ML-HSE06 gives the point defect N_O in yttria (Ia-3) (remark: further charges may be stable) a charge-state transition level (-/0) referenced to the VBM of 2.44 eV.

ML-HSE06 predicts that the point defect N_O in lanthanum oxyfluoride (P4/nmm) (remark: further charges may be stable) has a charge-state transition level (-/0) referenced to the VBM of 2.20 eV.

ML-r2SCAN with HSE06 band edges predicts that the point defect Si_i in magnesium silicon phosphide (I-42d) (remark: further charges may be stable) has a charge-state transition level (-/0) referenced to the VBM of 1.92 eV.

ML-r2SCAN with HSE06 band edges gives Li on Mg's site in MgGa2GeN4 (I-42m) (remark: further charges may be stable) a charge-state transition level (-/0) referenced to the VBM of 0.90 eV.

ML-DD-RSH-CAM predicts that the point defect v_Ge in germanium(IV) sulfide (I41/acd) (remark: further charges may be stable) has a charge-state transition level (-/0) referenced to the VBM of 2.53 eV.

ML-r2SCAN with HSE06 band edges predicts that Sc on H's site in C15H20O3 (P-1) (remark: further charges may be stable) has a charge-state transition level (-/0) referenced to the VBM of 3.91 eV.

ML-DD-RSH-CAM predicts that the point defect v_P in In7GaP8 (F-43m) (remark: further charges may be stable) has a charge-state transition level (-/0) referenced to the VBM of 1.21 eV.

ML-HSE06 predicts that the point defect F_O in ZnGa3ON3 (P1) (remark: further charges may be stable) has a charge-state transition level (-/0) referenced to the VBM of 2.66 eV.